# ML estimates for materials that may not exist (not first-principles results)

Calculations on Co2SiV3(PO4)6 [P1] with ML-r2SCAN+U yield an average electron effective mass of 35 m0. Calculations on Ca4TaCr4Bi3O20 [#4] with ML-DFT (r2SCAN) yield an average electron effective mass of 5.7 m0. Calculations on Mg2PtO4 [#95] with ML-r2SCAN+rVV10 yield an average electron effective mass of 2.00 m0. With ML-r2SCAN+rVV10, we obtain for Sr3Al2TiO8 [P-3m1] an average electron effective mass of 2.65 m0. Calculations on Na2SrScF7 [#47] with ML-DFT (r2SCAN) yield an average electron effective mass of 8.8 m0. Calculations on KSr3ScO6 [#167] with ML-DFT (r2SCAN) yield an average electron effective mass of 3.6 m0. With ML-DFT (r2SCAN), we obtain for BiRhWO6 [P3] an average electron effective mass of 1.32 m0. With ML-r2SCAN+U+rVV10, we obtain for BaMn2Ge3Cl14 [R-3m] an average electron effective mass of 1.19 m0.